Machine-learning estimates, not calculations

Compound	System	Theory	E_b for (Cd_Hf–Li_Hf)¹⁺ from Cd_Hf⁰ + Li_Hf¹⁺ (positive means attraction) [eV]
monoclinic hafnium oxide	complex of Li replacing Hf and Cd replacing Hf (Li_Hf–Cd_Hf)	ML-predicted HSE06 hybrid DFT	0.95